ML estimates for possibly hypothetical materials (not simulated directly)

[an ML model of the study of a defect (r2SCAN+rVV10, against HSE06's band edges)] cubic ordered Hg₀.₂₅Cd₀.₇₅S [P4̄3m], N dopant on a S site (N_S) (remark: further charges may be stable): defect formation energy E_f (EF at midgap, most favorable chemical potentials) = 4.16 eV
[ML-r2SCAN+rVV10 with HSE06 band edges] tetragonal ordered CdTe₀.₂₅Se₀.₂₅S₀.₅ [I4̄2m], In dopant on a Cd site (In_Cd), in the growth limit that most favours this defect (remark: further charges may be stable): formation energy for EF in the middle of the band gap = -0.37 eV
[ML-r2SCAN with HSE06 band edges] LuTaO4 [P21/c], interstitial Ta, in the growth that favours it most (remark: further charges may be stable): formation energy for EF in the middle of the band gap = -1.95 eV
[ML-r2SCAN with HSE06 band edges] KLaMo2O8 [C2/m], Mo vacancy, in the growth that favours it most (remark: further charges may be stable): formation energy for EF in the middle of the band gap = 5.70 eV
[an ML model of the study of a defect (r2SCAN+rVV10, against HSE06's band edges)] Be5GaSe2S4 [Cm], Ag on Be's site (remark: further charges may be stable): defect formation energy E_f (EF at midgap, most favorable chemical potentials) = 0.38 eV
[ML-r2SCAN with HSE06 band edges] trigonal Gd₂O₃ [P3̄m1], Gd interstitial (Gdᵢ), in the growth limit that most favours this defect (remark: further charges may be stable): formation energy for EF in the middle of the band gap = 1.45 eV
[ML-r2SCAN with HSE06 band edges] tetragonal Sr₂BTaO₆ [I4/m], Ta vacancy defect (v_Ta), in the growth limit that most favours this defect (remark: further charges may be stable): formation energy for EF in the middle of the band gap = 3.59 eV
[an ML model of the study of a defect (r2SCAN, against HSE06's band edges)] Sr2SiO4 [Pnma], interstitial Si (remark: further charges may be stable): defect formation energy E_f (EF at midgap, most favorable chemical potentials) = 2.80 eV
[ML-r2SCAN with HSE06 band edges] NaScSiO4 [Pna21], N on O's site, in the growth that favours it most (remark: further charges may be stable): formation energy for EF in the middle of the band gap = 1.59 eV
[ML-r2SCAN with HSE06 band edges] monoclinic BaAs₂O₆ [C2/c], Y dopant on an O site (Y_O), in the growth limit that most favours this defect (remark: further charges may be stable): formation energy for EF in the middle of the band gap = 4.74 eV
[ML-r2SCAN with HSE06 band edges] Ag2PO3F [C2/c], N on O's site, in the growth that favours it most (remark: further charges may be stable): formation energy for EF in the middle of the band gap = 4.01 eV
[an ML model of the study of a defect (r2SCAN, against HSE06's band edges, with one trapped carrier's self-interaction removed)] monoclinic MgPH [C2], Pt dopant on a Mg site (Pt_Mg) (remark: further charges may be stable): defect formation energy E_f (EF at midgap, most favorable chemical potentials) = 2.75 eV